Surrogate-model predictions

* rhodium(001) in contact with magnesium tungstate (010): ML-predicted r2SCAN+rVV10 (remark: this method failed a lab check: a work of adhesion's change between two substrates) interfacial work of separation 0.98 J/m²
* β-Ta2N(0001)/γ′-Cu3Al(100) interface: ML-predicted r2SCAN+rVV10 interfacial work of separation 4.38 J/m²
* cubic YMg(110)/chalcopyrite silver aluminum telluride (110) interface: ML-predicted r2SCAN+rVV10 (remark: this method failed a lab check: work of separation) interfacial work of separation 1.51 J/m²
* hexagonal cobalt(0001)/hexagonal beryllium(10-11) interface: ML-predicted r2SCAN+rVV10 interfacial work of separation 4.79 J/m²
* α-MoGe2(001)/cubic zinc selenide (110) interface: ML-predicted r2SCAN+rVV10 (remark: this method failed a lab check: work of separation) interfacial work of separation 1.03 J/m²
* P4/mmm NbRu(101) on R3m RbIO3(11-20): ML-predicted r2SCAN+rVV10 (remark: this method failed a lab check: work of separation) interfacial work of separation 3.47 J/m²
* Fm-3m Ca(110) on Pm-3m AuZn(111): ML-predicted r2SCAN+rVV10 interfacial work of separation 2.64 J/m²
* cubic HoTl(110)/A15 Nb3Te(110) interface: ML-predicted r2SCAN+rVV10 interfacial work of separation 3.18 J/m²
* hexagonal titanium(0001)/hexagonal Zr5Si3(10-10) interface: ML-predicted r2SCAN+rVV10 interfacial work of separation 4.16 J/m²
* orthorhombic CaNb2O4(100)/orthorhombic lead zirconate (001) interface: ML-predicted r2SCAN+rVV10 interfacial work of separation 1.34 J/m²
* cubic trimolybdenum silicide (110)/orthorhombic bismuth indate (010) interface: ML-predicted r2SCAN+rVV10 (remark: this method failed a lab check: work of separation) interfacial work of separation 2.67 J/m²
* Pt3Sn(111) in contact with Sc-terminated scandium diboride (0001): ML-predicted r2SCAN+rVV10 (remark: this method has passed no lab check, and failed one on pairs that react) interfacial work of separation 4.34 J/m²
* CaCu5-type ThIr5(10-10)/rutile ruthenium dioxide (101) interface: ML-predicted r2SCAN+rVV10 interfacial work of separation 3.74 J/m²
* cerium(001) in contact with sodium oxide (111): ML-predicted r2SCAN+rVV10 (remark: this method failed a lab check: a work of adhesion's change between two substrates) interfacial work of separation 0.88 J/m²
* I4/mcm AgAuF4(110) on I-42d ZnGeP2(110): ML-predicted r2SCAN+rVV10 interfacial work of separation 1.18 J/m²
* titanium nitride (001) in contact with beryllium oxide (10−10): ML-predicted r2SCAN+rVV10 (remark: this method failed a lab check: a work of adhesion's change between two substrates) interfacial work of separation 0.74 J/m²
* C49 zirconium disilicide (010)/rhombohedral GST124(0001) interface: ML-predicted r2SCAN+rVV10 (remark: this method failed a lab check: work of separation) interfacial work of separation 1.6 J/m²
* tetragonal molybdenum disilicide (101)/orthorhombic BiTi8O7(010) interface: ML-predicted r2SCAN+rVV10 interfacial work of separation 2.01 J/m²
* P-3m1 Ta2C(0001) on P63mc PbI2(0001) [4H polytype]: ML-predicted r2SCAN+rVV10 (remark: this method failed a lab check: work of separation) interfacial work of separation 0.77 J/m²
* Fm-3m Co2MnSi(111) on P6322 Ni3N(0001): ML-predicted r2SCAN+rVV10 interfacial work of separation 4.17 J/m²
* monoclinic Ti8Se3(001)/cubic TiIr3(110) interface: ML-predicted r2SCAN+rVV10 interfacial work of separation 4.78 J/m²
* tetragonal pentaniobium trisilicide (110)/rhombohedral aluminum fluoride (01-12) interface: ML-predicted r2SCAN+rVV10 (remark: this method failed a lab check: work of separation) interfacial work of separation 0.88 J/m²
* trigonal titanium diselenide (0001)/rhombohedral Ca2Pt3O8(0001) interface: ML-predicted r2SCAN+rVV10 (remark: this method failed a lab check: work of separation) interfacial work of separation 0.58 J/m²
* fcc silver(110)/orthorhombic calcium zirconate (001) interface: ML-predicted r2SCAN+rVV10 (remark: this method failed a lab check: work of separation) interfacial work of separation 0.91 J/m²